# Machine-learning estimates for materials that may not exist (not first-principles results)

[ML-r2SCAN] Ca3Mg9Ta12Zn16Ni4 (P1, no. 1): free-carrier plasma energy without interband screening = 1.99 eV
[ML-r2SCAN] Ba9Y5Mg3Rh6Au16 (P-1, no. 2): free-carrier plasma energy without interband screening = 2.29 eV
[ML-r2SCAN] YbIr (Pm-3m): free-carrier plasma energy without interband screening = 4.98 eV
[ML-r2SCAN] Ti3FeAl3Si2 (P-62m): free-carrier plasma energy without interband screening = 2.26 eV